TiV5Mo2 (R3m) / ML-r2SCAN / shear modulus: 48.7 GPa
Mg14AlPd (Amm2) / ML-r2SCAN / estimated band gap: 0.00 eV
Ba9Fe12GeO26 (R-3) / ML-r²SCAN+U / mean electron effective mass: 6.8 electron masses
MgVF6 (R-3), Mg and V on each other's sites, charge: 0 / ML-r2SCAN / energy to exchange two nearby atoms: 2.14 eV
ZnP6ON10 (C2/m) / ML-r²SCAN+rVV10 / mean electron effective mass: 0.98 electron masses
orthorhombic BaAg2(112) on a tetragonal CuGaS2(110) substrate / ML-r²SCAN+rVV10 (remark: this method failed a lab check) / work of separation: 1.28 J/m²
Sn(100)/1L MoSSe (Se side down) junction / ML-r²SCAN+rVV10 / unrelaxed work of separation: 0.41 J/m²
K2SrSiSe5 (P-3m1) / ML-r²SCAN+rVV10 / estimated band gap: 1.43 eV
Th3B2 (P4/mbm) / ML-r2SCAN / estimated band gap: 0.00 eV
body-centered cubic V, isolated Ru impurity / ML-r2SCAN / heat of solution from its element: -1.29 eV
Li3InV2O8 (R3), at 300 K / ML-r2SCAN / isotopically pure lattice thermal conductivity: 3.6 W/(m K)
Hf2Ni/ZnS(110) / ML-r2SCAN / interface energy: -0.28 J/m²
Cr3Ga/GaP(001) / ML-r2SCAN / interface energy: 1.43 J/m²
NbV2In (P4/mmm), (112) surface / ML-PBEsol / work function: 4.25 eV
Ca3AlAs3 (Cmce), Al on As's site / ML-r²SCAN+rVV10 with HSE06 band edges (remark: further charges may be stable) / transition level above valence band (0/-1): 0.84 eV
Ge7Si9 (Pm), Li on Ge's site, in the growth that favours it most / ML-r²SCAN with HSE06 band edges (remark: further charges may be stable) / formation energy with Fermi level in mid gap: 1.75 eV
BaZn2P2 (P-3m1) / ML-r2SCAN / electronic permittivity: 10.5
La3ZnAlS7 (P63), 300 K / ML-r2SCAN / isotopically pure lattice thermal conductivity: 1.77 W/(m K)
Ba3Y2MoO9 (P-3m1) / ML-r2SCAN / hole mass: 2.20 m_e
rhombohedral InSe(0001) grown on cubic Si(110), lattice match 2 / ML-r²SCAN+rVV10 with HSE06 band edges / valence offset (film less substrate): 0.12 eV
Li3HoSi3O9 (Pmn21) / ML-r2SCAN / mean electron effective mass: 0.54 electron masses
LaS on α-Ga2O3(0001) / ML-r²SCAN with HSE06 band edges (remark: this method failed a lab check) / electron barrier: 0.32 eV
amorphous Y45Si45Al10 oxide / ML-r2SCAN (remark: a learned potential made the glass) / estimated gap with tail states: 4.62 eV
cubic PaN(100) on a monoclinic Gd3BiO3(100) substrate / ML-r²SCAN+rVV10 (remark: this method failed a lab check) / work of separation: 1.61 J/m²
Y9Ti6In3N20 (P4) / ML-r2SCAN / static dielectric constant: 60.9
NaCa2Mn2V3O12 (I41/acd) / ML-r²SCAN+U / shear modulus: 47.2 GPa
C5H8O3 (C2/c) / ML-r²SCAN+rVV10 / estimated band gap: 5.58 eV
BaTm2O4 (Cmcm) / ML-PBE0 (remark: without LO-TO splitting) / highest zone-center phonon frequency: 603 cm⁻¹
amorphous 66.3HfO2-26.7CaO-7Al2O3 (mol%) / ML-r2SCAN (remark: a learned potential made the glass) / static dielectric constant: 16.1
amorphous Si0.56Al0.38Sc0.06O1.384N0.264 / an ML model of a learned potential / density: 2.66 g/cm³
Sr3Mg2FeO9 (P-3m1) / ML-r2SCAN / plasma frequency: 1.79 eV
CaThSe3 (Pnma), (100) surface plane / ML-r2SCAN / ionization potential: 5.89 eV